compound; space group; method; result
Ca8RhPd5; I-4; ML-DFT-r2SCAN; stiffness matrix element C13 35 GPa
monoclinic La3In3Au9S2; C2/m; ML-DFT-r2SCAN; g(E_F) 0.350 per eV per atom
cubic BeS(110) grown on tetragonal AlInP2(112) [zincblende (110)]; -; ML-r2SCAN+rVV10 with HSE06 band edges; band offset CBM(BeS) − CBM(AlInP2) 0.52 eV
AgCaNiF6; C2/c; ML-DFT-r2SCAN; paramagnetic Curie temperature θ_p -137 K